# Neural-network predictions for real and hypothetical materials (not calculations)

* ZnV2O6 (space group Pbcn), Cl on O's site: ML-HSE06 (remark: further charges may be stable) (1+/0) defect level above the top of the valence band 2.27 eV
* MgIn2GeAs4 (space group I-42m, No. 121), Sb-for-Ge substitution: ML-r2SCAN+rVV10 with HSE06 band edges (remark: further charges may be stable) (1+/0) defect level above the top of the valence band 0.97 eV
* AgInO2 (space group R-3m, No. 166), H at an interstitial site: ML-DD-RSH-CAM (remark: further charges may be stable) (1+/0) defect level above the top of the valence band 2.25 eV
* K2MgO2 (space group Pbcn, No. 60), Mg vacancy: ML-r2SCAN with HSE06 band edges (remark: further charges may be stable) (1+/0) defect level above the top of the valence band 0.86 eV
* AlF3 (space group Cmcm), Te on F's site: ML-HSE06 (remark: further charges may be stable) (1+/0) defect level above the top of the valence band 4.34 eV
* orthorhombic Al2Mo3O12, H at an interstitial site: ML-HSE06 (remark: further charges may be stable) (1+/0) defect level above the top of the valence band 3.76 eV
* SrS3 (space group P-421m), N on S's site: ML-HSE06 (remark: further charges may be stable) (1+/0) defect level above the top of the valence band 0.60 eV
* Ba3Ga2(HPO3)6 (space group R-3, No. 148), N-for-O substitution: ML-DD-RSH-CAM (remark: further charges may be stable) (1+/0) defect level above the top of the valence band 2.49 eV
* LuTaO4 (space group C2/c, No. 15), F-for-O substitution: ML-HSE06 (remark: further charges may be stable) (1+/0) defect level above the top of the valence band 4.58 eV
* BaWO4 (space group P21/c, No. 14), H at an interstitial site: ML-r2SCAN with HSE06 band edges (remark: further charges may be stable) (1+/0) defect level above the top of the valence band 3.89 eV
* C15H15BrO3 (space group P21, No. 4), Br vacancy: ML-r2SCAN with HSE06 band edges (remark: further charges may be stable) (1+/0) defect level above the top of the valence band 1.30 eV
* Al5Sb3P2 (space group P-43m, No. 215), Sb interstitial: ML-r2SCAN+rVV10 with HSE06 band edges (remark: further charges may be stable) (1+/0) defect level above the top of the valence band 0.84 eV
* KTbS2 (space group R-3m, No. 166), Mn-for-Tb substitution: ML-r2SCAN+rVV10 with HSE06 band edges (remark: further charges may be stable; 4f levels left out) (1+/0) defect level above the top of the valence band 0.80 eV
* Sr4In2S5 (space group R-3m), V on Sr's site: ML-r2SCAN+rVV10 with HSE06 band edges (remark: further charges may be stable) (1+/0) defect level above the top of the valence band 0.54 eV
* Cd2ZnSe2S (space group Cmc21), Ge on Cd's site: ML-DD-RSH-CAM (remark: further charges may be stable) (1+/0) defect level above the top of the valence band 1.68 eV
* RhVS3 (space group P21/c, No. 14), S interstitial: ML-r2SCAN+rVV10 with HSE06 band edges (remark: further charges may be stable) (1+/0) defect level above the top of the valence band 0.52 eV
* chalcopyrite CuInTe2, Pd-for-Cu substitution: ML-r2SCAN+rVV10 with HSE06 band edges (remark: further charges may be stable) (1+/0) defect level above the top of the valence band 0.17 eV
* Pt2SnS6 (space group C2/m, No. 12), Pt interstitial: ML-HSE06 (remark: further charges may be stable) (1+/0) defect level above the top of the valence band 1.10 eV
* SrCa3Ge2 (space group Pmc21, No. 26), Ge interstitial: ML-HSE06 (remark: further charges may be stable) (1+/0) defect level above the top of the valence band 0.38 eV
* Cu2CdSiTe2Se2 (space group Fmm2, No. 42), Ag-for-Cd substitution: ML-HSE06 (remark: further charges may be stable) (1+/0) defect level above the top of the valence band 0.01 eV
* Li2PrBO4 (space group I-42m), O vacancy: ML-DD-RSH-CAM (remark: further charges may be stable; 4f levels left out) (1+/0) defect level above the top of the valence band 5.15 eV
* ZrS2 (space group P-3m1, No. 164), H at an interstitial site: ML-HSE06 (remark: further charges may be stable) (1+/0) defect level above the top of the valence band 1.69 eV
* TbSF (space group P4/nmm), Zr on Tb's site: ML-HSE06 (remark: further charges may be stable; 4f levels left out) (1+/0) defect level above the top of the valence band 2.03 eV
* Y4GaN5 (space group P1, No. 1), N vacancy: ML-r2SCAN with HSE06 band edges (remark: further charges may be stable) (1+/0) defect level above the top of the valence band 1.81 eV
* La(CN2)F (space group Cmcm), Zr on La's site: ML-r2SCAN with HSE06 band edges (remark: further charges may be stable) (1+/0) defect level above the top of the valence band 3.05 eV
* LiGaV4O8 (space group I-4, No. 82), O interstitial: ML-r2SCAN with HSE06 band edges (remark: further charges may be stable) (1+/0) defect level above the top of the valence band 0.66 eV
* AlN (space group P63mc, No. 186), Si-for-Al substitution: ML-r2SCAN with HSE06 band edges (remark: further charges may be stable) (1+/0) defect level above the top of the valence band 5.37 eV
* Lu2O2Se (space group I4/mmm, No. 139), O vacancy: ML-r2SCAN with HSE06 band edges (remark: further charges may be stable) (1+/0) defect level above the top of the valence band 2.12 eV
* SrCaSi (space group Pnma, No. 62), Pd-for-Sr substitution: ML-HSE06 (remark: further charges may be stable) (1+/0) defect level above the top of the valence band 0.16 eV
* La3Cu3Bi4 (space group I-43d), Ca on La's site: ML-DD-RSH-CAM (remark: further charges may be stable) (1+/0) defect level above the top of the valence band 0.01 eV
* BaMg5Bi4 (space group P-3m1, No. 164), La-for-Ba substitution: ML-HSE06 (remark: further charges may be stable) (1+/0) defect level above the top of the valence band 0.60 eV
* pyrochlore Ho2Sn2O7, In-for-Sn substitution: ML-r2SCAN with HSE06 band edges (remark: further charges may be stable; 4f levels left out) (1+/0) defect level above the top of the valence band 0.55 eV